Q: What does ML-r2SCAN+rVV10 give for CsSrSbCl$_{6}$ in P-1, #2?
A: The energy of formation is -1.99 eV per atom.

Q: What does ML-r2SCAN+rVV10 give for P4mm BaTiO3(100) on P42/mnm SnO2(100) (remark: this method failed a lab check)?
A: The work of separation is 1.32 J/m².

Task: estimate the ML-DFT (r2SCAN) result for an AlSc gate electrode on ZrO$_{2}$ (remark: a learned potential made the glass).
Answer: unrelaxed work of separation 3.66 J/m²

Task: estimate the ML-r2SCAN+rVV10 with HSE06 band edges result for monolayer MoSi2N4 on Al(110) (remark: this method failed a lab check).
Answer: electron barrier 0.23 eV

Q: What does ML-r2SCAN+U give for Rb$_{2}$MoF$_{7}$ in Pmn2$_{1}$, #31?
A: The predicted band gap is 1.72 eV.

Task: estimate the ML-r2SCAN+rVV10 result for CaAsTe$_{2}$ in P4/mmm, #123.
Answer: plasma frequency 6.97 eV

Task: estimate the ML-hybrid DFT (HSE06) result for monoclinic NaYI4 in C2/m, monoclinic.
Answer: predicted band gap 3.17 eV

Task: estimate the ML-r2SCAN+rVV10 result for Ag2CdSnS4 in I-42m.
Answer: hole mass 0.87 m_e

Q: What does ML-r2SCAN+U give for Tl2Ni2O7 in Imma (at 300 K)?
A: The isotopically pure lattice thermal conductivity is 4.6 W/(m K).

Q: What does ML-r2SCAN+rVV10 give for Cs$_{4}$Rb$_{6}$Ga$_{10}$Te$_{15}$Se$_{5}$ in P6$_{3}$/mmc, #194?
A: The hole mass is 1.73 m_e.

Q: What does ML-r2SCAN+rVV10 give for Y$_{4}$Bi$_{2}$AsTe in P2/m, #10?
A: The shear modulus is 42.9 GPa.

Task: estimate the ML model of a dielectric-dependent hybrid + spin-orbit coupling result for the β-Al$_{1.5}$Ga$_{0.5}$O$_{3}$/β-Al$_{0.5}$In$_{0.25}$Ga$_{1.25}$O$_{3}$ interface (substrate: β-Ga$_{2}$O$_{3}$(010)) (remark: this method failed a lab check).
Answer: electron barrier from the first layer into the second -1.23 eV

Task: estimate the ML-r2SCAN+rVV10 with HSE06 band edges result for the point defect Li$_{Cd}$ in Cd$_{2}$TeO in P3m1, #156 (in the growth environment that most promotes this defect) (remark: further charges may be stable).
Answer: formation energy with Fermi level in mid gap 0.97 eV

Task: estimate the ML-DFT (r2SCAN) result for CuHf$_{2}$O$_{5}$ in P2$_{1}$/c, #14.
Answer: energy of formation -2.98 eV per atom

Q: What does ML-HSE06+D3 give for Cs$_{2}$O(SO$_{3}$)(SO$_{4}$) in P-1, #2?
A: The energy of formation is -1.42 eV per atom.

Task: estimate the ML-DFT (r2SCAN) result for Sr$_{6}$EuCdO$_{8}$ in Imm2, #44.
Answer: shear modulus 54 GPa